Approximate values: calculated results with some random noise added.

The value we adopt for the approximate DFT (r2SCAN) segregation energy from bulk Si$_{0.5}$Ge$_{0.5}$ of S in place of Ge or Si at the interface of Si0.5Ge0.5 on Ge(001) (0.78×10¹⁴ per cm²) (remark: the alloy is an ordered stand-in) is 0.10 eV.
Note that the approximate DFT (r2SCAN) interfacial segregation energy (Si bulk reference) for B replacing Ge or Si at the interface between Si$_{0.5}$Ge$_{0.5}$ and the Si(110) substrate (0.6×10¹⁴ per cm²) (remark: the alloy is an ordered stand-in) is about -0.2 eV.
Result for Cd replacing Ga or In at the interface of In$_{0.5}$Ga$_{0.5}$As grown on InP(001) (1.43×10¹⁴ per cm²), approximate DFT (r2SCAN) level, segregation energy from bulk In$_{0.5}$Ga$_{0.5}$As: about 0.08 eV.
System: Be replacing Al or In at the interface of In$_{0.5}$Al$_{0.5}$As grown on InP(001) (1.43×10¹⁴ per cm²); functional: approximate hybrid DFT (HSE06); segregation energy from bulk InP: about -0.13 eV.
Checked the approximate hybrid DFT (HSE06) segregation energy from bulk Si$_{0.25}$Ge$_{0.75}$ for substitutional Ga on Ge or Si sites at the Ge/Si$_{0.25}$Ge$_{0.75}$(001) interface (1.59×10¹⁴ per cm²) (remark: the alloy is an ordered stand-in) and got about -0.1 eV.
The approximate DFT (r2SCAN) prediction for the segregation energy from bulk Si$_{0.5}$Ge$_{0.5}$ of Tl_Ge or Tl_Si at the Si$_{0.5}$Ge$_{0.5}$/Ge(001) heterointerface (1.55×10¹⁴ per cm²) (remark: the alloy is an ordered stand-in) is -0.24 eV.
Property: interfacial segregation energy (Si bulk reference); system: Sb in place of Ge or Si at the interface of Si on Si0.75Ge0.25(001) (0.83×10¹⁴ per cm²) (remark: the alloy is an ordered stand-in); approximate DFT (r2SCAN) value: 0.03 eV.
Here the segregation energy from bulk Si$_{0.75}$Ge$_{0.25}$ for the Br interstitial at the interface between Si$_{0.75}$Ge$_{0.25}$ and the Si(110) substrate (1.19×10¹⁴ per cm²) (remark: another sort of site lies lower; the alloy is an ordered stand-in) is given by approximate DFT (r2SCAN) as 0.06 eV.
When substitutional In on the Si site at the GaP/Si(001) interface (1.69×10¹⁴ per cm²) is treated with approximate hybrid DFT (HSE06), the interfacial segregation energy (Si bulk reference) is about -0.9 eV.
